# Surrogate-model predictions for real and hypothetical materials (not first-principles results)

When Co<sub>31</sub>Hf<sub>7</sub>Nd<sub>7</sub>B<sub>2</sub> (P-1) is calculated with ML-r2SCAN meta-GGA, the L* is 80.
We ran ML-r2SCAN meta-GGA on Pd<sub>5</sub>ZrS (P4/mmm) and found that its real dielectric function ε<sub>1</sub>(633 nm) is 5.
We ran ML-r²SCAN shifted to the HSE06 gap on Sc<sub>7</sub>Th<sub>2</sub>YC<sub>8</sub> (I4/m) and found that its ideal solar conversion efficiency of a 0.5 micron thick PV cell without phonon-assisted absorption is 13 %.
When Rh<sub>2</sub>TlK<sub>3</sub>O<sub>6</sub> (C2/m) is calculated with ML-r²SCAN shifted to the HSE06 gap, the photon energy at which the direct absorption coefficient reaches 10 μm⁻¹ is 3.2 eV.
We ran ML-r2SCAN meta-GGA on MgTa4Zn (P4/mmm) and found that its smallest principal Drude plasma energy ħω_p is 2.6 eV.
When Zn<sub>3</sub>Ca<sub>2</sub>SrBa<sub>3</sub>O<sub>9</sub> (C2) is calculated with ML-r²SCAN shifted to the HSE06 gap, the birefringence in the long-wavelength limit is 0.03.
We ran ML-r2SCAN meta-GGA on TaNdCa<sub>2</sub>O<sub>6</sub> (P2<sub>1</sub>/c) and found that its maximum phonon frequency is 768 cm^-1.
When Co3Sn2 (R-3m) is calculated with ML-r2SCAN meta-GGA, the stiffness matrix element C<sub>33</sub> is 215 GPa.
When Mn<sub>2</sub>Se<sub>3</sub> (P2<sub>1</sub>/m) is calculated with ML-r2SCAN meta-GGA, the stiffness matrix element C<sub>13</sub> is 27 GPa.
We ran ML-r2SCAN meta-GGA on Ag<sub>4</sub>MgSc<sub>2</sub>La (R-3m) and found that its hyperbolic bandwidth is 0.00 eV.
We ran ML-r2SCAN meta-GGA on Pt<sub>5</sub>CoFe<sub>3</sub>V<sub>3</sub>Hf<sub>2</sub> (R-3m) and found that its imaginary part of the interband dielectric function at 3 eV is 19.
We ran ML-r2SCAN meta-GGA on Ag2PdAl6 (P312) and found that its reflectance (λ = 650 nm) is 65 %.
We ran ML-r²SCAN+rVV10 on BaSrSbH (P21/c) and found that its Young's modulus is 52 GPa.
When BeNaHF<sub>2</sub> (P-1) is calculated with ML-r²SCAN+SOC, the valence-band spin-splitting coefficient α is 0.000 eV Å.
When Mg2MnH4 (Cmcm) is calculated with ML-r2SCAN meta-GGA, the band-gap shift per unit pressure is 3 meV/GPa.
When Pa<sub>4</sub>Ag<sub>3</sub>KO<sub>12</sub> (I4mm) is calculated with ML-r²SCAN shifted to the HSE06 gap, the direct optical absorption coefficient α at λ = 589 nm is 0 per μm.